# Estimates from a network trained on simulations for real and hypothetical materials (not calculations)

| compound | space group | case | functional | remark | result |
|---|---|---|---|---|---|
| protactinium carbide Pa<sub>2</sub>C | P-3m1, trigonal | - | ML-DFT-r2SCAN | - | ħω_p (r²SCAN) 4.71 eV |
| intermetallic TiCrMg<sub>2</sub> | R-3m, rhombohedral | - | ML-DFT-r2SCAN | - | G 36.1 GPa |
| ordered In<sub>0.5</sub>Ga<sub>0.5</sub>P | I-42d, tetragonal | Mn<sub>Ga</sub> defect | ML-DFT-HSE06 | further charges may be stable | acceptor ionization energy (0/-) 0.29 eV |
| intermetallic LuTaOs<sub>2</sub> | Fm-3m, cubic | (1 1 1) surface | ML-BEEF-vdW, on RPBE's structures | - | E<sub>ads</sub>(H) from BEEF-vdW -0.92 eV |
| Th<sub>5</sub>As<sub>4</sub>H<sub>8</sub> | R-3m, rhombohedral | (0001) surface | ML-DFT-r2SCAN | - | ionization potential (IP) 4.19 eV |
| amorphous Ti0.9Ga0.1O1.42N0.35 on GaN | - | - | ML-r2SCAN with hybrid band edges | a learned potential made the glass; this method failed a lab check | conduction-edge offset (Ti<sub>0.9</sub>Ga<sub>0.1</sub>O<sub>1.42</sub>N<sub>0.35</sub> minus GaN) 0.30 eV |
| YCoLa2O6 | Pbcn | - | ML-r2SCAN+U | - | E<sub>form</sub> -3.20 eV/atom |
| Y<sub>6</sub>PN<sub>2</sub>S<sub>3</sub> | C2/m, monoclinic | (1 0 -1) surface | ML-DFT-r2SCAN | - | surface energy per unit area 0.84 J/m^2 |
| Ba12Y3Ni6Sb4Ru4 | I-42d | - | ML-DFT-r2SCAN | - | bulk elastic modulus 36.7 GPa |
| β-Ga2O3/β-Al0.75In0.5Ga0.75O3 on β-In2O3(001) | - | - | an ML model of a dielectric-dependent hybrid + SOC | this method failed a lab check | valence band lineup (β-Ga<sub>2</sub>O<sub>3</sub> measured from β-Al<sub>0.75</sub>In<sub>0.5</sub>Ga<sub>0.75</sub>O<sub>3</sub>) 0.07 eV |
| yttrium molybdenum oxide Y<sub>2</sub>MoO<sub>5</sub> | P4/m, tetragonal | (1 0 0) surface | an ML model of the study of adsorption in HSE06+D4 (starting from r2SCAN's structures) | - | adsorption energy ΔE_F calculated with HSE06+D4 -1.64 eV |
| ordered Ba<sub>0.2</sub>Ca<sub>0.8</sub>Te | C2/m, monoclinic | (1 0 0) surface | ML-r2SCAN+rVV10 | - | ionization potential (IP) 4.72 eV |
| CaCs<sub>2</sub>P<sub>4</sub>O<sub>12</sub> | I-4, tetragonal | - | ML-DFT-r2SCAN | - | electron band mass 0.51 m_e |
| In0.5625Al0.4375As/CdS on Ge(110) | - | - | ML-HSE06 + SOC | this method failed a lab check | valence band lineup (In<sub>0.5625</sub>Al<sub>0.4375</sub>As measured from CdS) 1.35 eV |
| intermetallic CrCo<sub>7</sub> | P-6m2, hexagonal | (10-12) surface | ML-DFT-r2SCAN | - | workfunction 4.36 eV |
| amorphous Hf-Zr-Y-O-N (cation ratio Hf:Zr:Y = 40:32:28, N/(N+O) = 0.44) | - | - | ML-r2SCAN with HSE06's shift | a learned potential made the glass; this method failed a lab check | predicted optical band gap E<sub>g</sub> from the Tauc plot 3.24 eV |
| intermetallic TaAl<sub>3</sub>Fe<sub>30</sub> | R3m, rhombohedral | - | ML-DFT-r2SCAN | - | predicted band gap 0.00 eV |
| intermetallic CaAl<sub>10</sub>CoPd<sub>7</sub> | Cmcm, orthorhombic | - | ML-DFT-r2SCAN | - | E<sub>form</sub> -0.75 eV/atom |
| Mg4Ga4Bi2P2O19 | R3 | Li on Mg's site | ML-DFT-HSE06 | further charges may be stable | acceptor ionization energy (0/-) 0.66 eV |
| Cd<sub>3</sub>Mg<sub>2</sub>TeS<sub>4</sub> | I-4m2, tetragonal | In<sub>Cd</sub> defect | ML-DFT-HSE06 | further charges may be stable | (+/0) thermodynamic transition level above the valence band edge 1.69 eV |
| BeSnF4 | Pnma | - | ML-DFT-HSE06 | - | ε<sub>∞</sub> 2.57 |
| niobium boride Nb<sub>3</sub>B<sub>2</sub> | P4/mbm, tetragonal | (1 1 1) surface | ML-DFT-PBEsol | - | workfunction 4.32 eV |
| amorphous Si-La-Ti-O-N (cation ratio Si:La:Ti = 53:29:18, N/(N+O) = 0.23) | - | - | an ML model of a learned potential | - | density 4.10 g cm⁻³ |
| Ge (100)/CaBi<sub>2</sub> interface | - | - | ML-DFT-r2SCAN | - | specific interface energy γ<sub>i</sub> 0.10 J/m^2 |